However they are worded, all statements below give machine-learned estimates of the named method's results, not calculations or measurements. Some random noise has been added.

The ML-predicted HSE06 number for the overall binding energy of a single B2NV defect in Si (remark: all defects neutral) is 3.7 eV.
Next is one Co atom in place of a host Ge atom with a monovacancy as its nearest neighbour in Ge (Fd-3m) (remark: all defects neutral), where ML-predicted HSE06 puts the pairwise binding energy at about 1.13 eV.
Next is a pair of adjacent defects in Si comprising one Re atom in place of a host Si atom and the F-on-Si substitution, where ML-predicted HSE06 puts the pairing energy (isolated neutral defects minus neutral pair, positive if bound) at 2.2 eV.
The ML-predicted HSE06 data give the defect-defect binding energy for germanium with substitutional Ta on the Ge site sitting right next to an extra Hf atom between lattice sites (remark: all defects neutral) as about 1.5 eV.
The ML-predicted HSE06 pairwise binding energy for the 1NN complex of substitutional B on the Si site with Cr occupying one Ge site in SiGe (remark: all defects neutral) is 0.5 eV.
ML-predicted HSE06 puts the pair stabilization energy (energy saved by combining two neutral defects into a neutral complex) for germanium containing an interstitial Ag atom and a single Pt atom replacing Ge as nearest neighbours at 1.6 eV.
The entry for F at an interstitial site bound to a vacancy decorated with one B on adjacent substitutional sites in silicon records the ML-predicted HSE06 capture energy (drop in energy on adding one neutral interstitial to the neutral cluster) as 2.5 eV.
The ML-predicted HSE06 prediction for the interstitial trapping energy of a single Al interstitial attached to the Se3V cluster in germanium (remark: all defects neutral) is 2.4 eV.
For reference, the ML-predicted HSE06 binding energy (neutral pair relative to its separate neutral parts, positive if bound) for the nearest-neighbour configuration of the As_Si substitutional defect and an interstitial Ti atom in Si is 0.4 eV.
The ML-predicted HSE06 result for the total complex binding energy (summed formation energies of the neutral constituents minus that of the neutral cluster) of the vacancy-dopant cluster BeSbV in silicon is about 2.99 eV.
